formula & space group & theory & plasma frequency [eV] \\
\hline
La$_{3}$Zn$_{2}$Cu$_{2}$Ge$_{2}$Si$_{2}$ & P4/mmm & ML-r²SCAN & 3.17 \\
Cu2InMg & C2/m & ML-r²SCAN & 7.18 \\
PtPd & C2 & ML-r²SCAN & 5.27 \\
La$_{4}$Pd$_{2}$Cu$_{5}$ & P2/m & ML-r²SCAN & 3.26 \\
Nb3PTe3 & P63/m & ML-r²SCAN & 1.74 \\
Zr$_{3}$NiRhAuZn$_{3}$ & P$\bar{6}$ & ML-r²SCAN & 3.24 \\
Mg2ZrIn6 & P6/mmm & ML-r²SCAN & 5.43 \\
LaSi$_{4}$NiIr$_{3}$Pd & Fdd2 & ML-r²SCAN & 2.95 \\
Sr13Si14O & C2/m & ML-r²SCAN & 1.49 \\
Tm$_{2}$Re$_{3}$Si$_{4}$ & P2$_{1}$/c & ML-r²SCAN & 1.88 \\
Yb3MnAl24Fe12Cu3 & I4/mmm & ML-r²SCAN & 2.53 \\
Zr2Sc3SbTe3As3 & Pnma & ML-r²SCAN & 2.50 \\
MnTaS$_{5}$ & P2$_{1}$/m & ML-r2SCAN+rVV10 & 1.81 \\
Y2Ni6GePt4Au & P3 & ML-r²SCAN & 2.67 \\
NbTc2Ge & Fm-3m & ML-r²SCAN & 4.76 \\
Sc$_{4}$Co$_{2}$Au & R$\bar{3}$m & ML-r²SCAN & 2.91 \\
Pd$_{8}$SiSb$_{2}$ & I4/m & ML-r²SCAN & 4.50 \\
Ca$_{2}$K$_{3}$Al$_{3}$ & P6$_{3}$/mcm & ML-r²SCAN & 2.11 \\
Li$_{4}$Sc$_{3}$U$_{2}$Se$_{3}$S$_{8}$ & P$\bar{6}$2m & ML-r²SCAN & 0.49 \\
Ag$_{4}$InGe$_{3}$ & Cm & ML-r²SCAN & 5.46 \\
NaLi$_{2}$Sn & Fm$\bar{3}$m & ML-r²SCAN & 5.10 \\
NbMo6S8 & R-3 & ML-r2SCAN+rVV10 & 1.62 \\
Mg$_{3}$Pt$_{2}$Ga & Fd$\bar{3}$m & ML-r²SCAN & 4.01 \\
Sc$_{5}$TiAl$_{4}$ & P4/mmm & ML-r²SCAN & 2.46 \\